Rough figures, taken from calculations and perturbed at random

crystal	system	functional	association energy (Fermi energy at mid-gap, positive means attraction) [eV]
wurtzite gallium nitride	Mn_Ga-H_i pair	approximate HSE06 hybrid DFT	1